Estimated by a model fitted to DFT

ZrO2 [P21/c], As interstitial [+3], monoclinic | ML-predicted HSE06 | energy barrier for diffusion (excluding formation) 3.03 eV
wurtzite GaN, Ca on Ga's site next to interstitial Fe | ML-estimated HSE06 (remark: shallow levels aren't counted) | transition level above valence band (+2/+1) 0.54 eV
polar orthorhombic HfO2 [Pca21], nearest-neighbour pair of Y substituting for Hf and Re on the Hf sublattice | ML-predicted HSE06 (remark: shallow levels aren't counted) | ε(-5/-6) above the valence band maximum 5.75 eV
4H-SiC, nearest-neighbor pair of an extra, interstitial Fe atom and a F atom at an interstitial site | ML-HSE06 (remark: shallow levels aren't counted) | charge transition level (+2/+1) below the conduction band minimum 2.97 eV
beta-Ga2O3 [C2/m], Nb_Ga-Ti_Ga complex | estimated HSE06 | binding energy in the neutral charge state 0.03 eV
SiGe, ordered as zinc blende (the real alloy is random), K atom occupying a Si site beside a C atom occupying a Si site | ML-predicted HSE06 (remark: shallow levels aren't counted) | ε(-2/-3) − E_V 1.1 eV
zinc-blende CdTe [F-43m], nearest-neighbor pair of an extra, interstitial N atom and a Co_i interstitial | ML-predicted HSE06 | reaction energy gain for Co_i(+1) + N_i(-1) → Co_i–N_i(0) 0.79 eV
α-quartz SiO2 [P3221], nearest-neighbor pair of a Li atom at an interstitial site and C at an O site | estimated HSE06 (remark: shallow levels aren't counted) | +2/+1 thermodynamic level (from VBM) 1.26 eV